Approximate values from a learned model for possibly hypothetical materials:

Calculations on C12H14N2O4SZn (space group P-1) with ML-r²SCAN+rVV10 yield a m_e* of 7 m_e.